Provenance: each value below was estimated by a machine-learned model emulating the named method, and none was calculated or measured. Some random noise has been added.

What does estimated DFT-r2SCAN give for the bulk-to-interface transfer energy (dopant energy at the best interface site minus that in the semiconductor) of one phosphorus atom in place of a host Si atom at the junction of Ru and Si(110) (remark: an idealized interface)? -1.23 eV.
In the case of a defect pair of substitutional copper on the silicon site and substitutional vanadium on the germanium site in zinc blende Si0.5Ge0.5 (an ordered alloy), the binding energy (positive if they attract) (between neutral defects) from estimated DFT-HSE06 is about 1.4 eV.
The entry for the complex formed by a Ga-site vacancy and a Na interstitial defect in GaSb records the estimated DFT-HSE06 binding energy (positive if they attract) (between neutral defects) as about 1.53 eV.
Within estimated DFT-HSE06, the binding energy (positive if they attract) (between neutral defects) for a substitutional titanium atom adjacent to a substitutional iron atom (TiGe–FeGe) in diamond-cubic Ge comes to 1.76 eV.
As for a nearest-neighbor Co_Ge–O_Si pair in zincblende SiGe (an ordered alloy), the pairing energy for neutral pair from neutral constituents (> 0 is attractive) with estimated DFT-HSE06 comes out at 1.9 eV.
Entry for Ta(110)/Pd2Si(10-11) with 3.5 atoms/nm² of nitrogen between film and substrate (remark: not checked against measurements): estimated DFT-r2SCAN relaxed interfacial work of separation = 2.67 J/m^2.
The association energy for neutral pair from neutral constituents (energy cost of separating the pair) that estimated DFT-HSE06 assigns to Pd on Si's site next to W on Si's site in zinc-blende SiGe (F-43m, an ordered alloy) is about 0.8 eV.
Using estimated r²SCAN+rVV10, we find that the relaxed work of separation (impurity left on the energetically preferred surface) for the Au(001)/TiSi(110) stack with 0.62 ML of boron between the layers (remark: this method has passed no lab check, and failed one on pairs that react) is about 2.2 J/m^2.
The estimated DFT-HSE06 data give the neutral complex binding energy for the nickel-on-Mo substitution and the zirconium-on-Mo substitution in adjacent positions in the 1L MoS2 lattice as about 0.8 eV.
We consider the interface between TiN(001) and ZnTiO3(10-14) containing carbon at a coverage of 0.17 ML (remark: not checked against measurements), for which the estimated DFT-r2SCAN impurity-modified work of separation is about 1.1 J/m^2.
With estimated DFT-r2SCAN, the segregation energy (dopant energy at the best interface site minus that inside the semiconductor) for chromium at an interstitial site sitting between the Gd3Si5 film and the Si(110) surface (remark: an idealized interface) is -3.3 eV.
